1. Ga5Ir4P (space group Pna2_1): ML-r2SCAN rms Fermi velocity ⟨v_F²⟩^(1/2) 4.76 ×10⁵ m/s
2. Ta5O9 (space group P-1): ML-r2SCAN rms Fermi velocity ⟨v_F²⟩^(1/2) 1.94 ×10⁵ m/s
3. Al8ZrLa3 (space group R3m): ML-r2SCAN rms Fermi velocity ⟨v_F²⟩^(1/2) 3.11 ×10⁵ m/s
4. Ir9RuMn2 (space group P4/mmm): ML-r2SCAN rms Fermi velocity ⟨v_F²⟩^(1/2) 3.83 ×10⁵ m/s
5. CuPtZrSi2 (space group I-4m2): ML-r2SCAN rms Fermi velocity ⟨v_F²⟩^(1/2) 6.14 ×10⁵ m/s
6. Hg2Nd (space group P6/mmm): ML-r2SCAN rms Fermi velocity ⟨v_F²⟩^(1/2) 6.30 ×10⁵ m/s
7. PdCuGa2Mg (space group Pmmm): ML-r2SCAN rms Fermi velocity ⟨v_F²⟩^(1/2) 9.2 ×10⁵ m/s
8. CaBa3 (space group Pm-3m): ML-r2SCAN rms Fermi velocity ⟨v_F²⟩^(1/2) 2.82 ×10⁵ m/s
9. Ga2PtMgSr (space group Imm2): ML-r2SCAN rms Fermi velocity ⟨v_F²⟩^(1/2) 6.68 ×10⁵ m/s
10. AgBaSb2 (space group P4/nmm): ML-r2SCAN+rVV10 rms Fermi velocity ⟨v_F²⟩^(1/2) 5.52 ×10⁵ m/s
11. Ni8TeAs4Se (space group P212121): ML-r2SCAN rms Fermi velocity ⟨v_F²⟩^(1/2) 3.09 ×10⁵ m/s
12. Rh9La2Ca (space group P2_1/m): ML-r2SCAN rms Fermi velocity ⟨v_F²⟩^(1/2) 2.84 ×10⁵ m/s